Machine-learning estimates, not calculations

ML-estimated HSE06 run on SiGe, ordered as zinc blende (the real alloy is random), interstitial Li paired with an extra, interstitial O atom finished: binding energy (positive if they attract) (Fermi level at the conduction band's bottom) = 0.35 eV
ML-predicted HSE06 run on bixbyite In2O3 (Ia-3), B_In substitution next to substitutional N on the O sublattice finished: charge-conserving binding energy for B_In(0) + N_O(-1) → B_In–N_O(-1) = 0.28 eV
ML-predicted HSE06 run on rhombohedral perovskite lanthanum aluminate, niobium at the aluminum position paired with the vanadium interstitial finished: complex binding energy (Nb(Al)•• + vanadium(i)•••• -> (Nb(Al)–vanadium(i))••••••, positive = bound) = -1.09 eV
ML-predicted HSE06 run on C (Fd-3m), Be on C's site next to Cl on C's site finished: stabilization energy of the pair in Be_C(-2) + Cl_C(+2) → Be_C–Cl_C(0) = 5.72 eV
ML-estimated HSE06 run on crystalline InGaZnO4, with Ga and Zn ordered in rows, I on O's site next to W on In's site finished: binding energy (positive if they attract) (Fermi level at the conduction band's bottom) = -0.1 eV
ML-HSE06 run on HfO2 (Pca21), Cu on Hf's site next to Na on Hf's site finished: binding energy of the -4 complex = 0.37 eV
surrogate HSE06 run on diamond cubic Si (Fd-3m), interstitial Cr next to interstitial vanadium (V, which isn't a vacancy) finished: binding energy E_b (Fermi level in the middle of the gap, energy cost of separating the pair) = 0.62 eV
ML-HSE06 run on hexagonal La2O3 (P-3m1), nearest-neighbour configuration of substitutional Al on the La site and Li on the La sublattice finished: neutral complex dissociation energy = 0.52 eV